Surrogate-model predictions

Within ML-r²SCAN+rVV10, face-centered cubic Pd(100)/3C-Ag(110) is found to have a W_sep of 3.1 J/m2. Im-3m Mo(110) on I41/amd Sn(101) was studied in ML-r²SCAN+rVV10, where its W_sep equals 3 J/m2. Within ML-r²SCAN+rVV10, rhombohedral Ge4As2Te7(0001)/hexagonal BN(0001) is found to have a W_sep of 0.3 J/m2. Within ML-r²SCAN+rVV10, ReO3-type UO3(100)/orthorhombic SrHfO3(010) is found to have a W_sep of 1.5 J/m2.